## V2AsSe4 [C2/m], (51-1) facet
ML-r2SCAN+rVV10 results
work function: 5.21 eV